Sr12Ga14O33 in Ccce
functional: ML-r²SCAN
Young's modulus: 111 GPa

V10Si6P in P-31m, #162
functional: ML-r²SCAN
Young's modulus: 336 GPa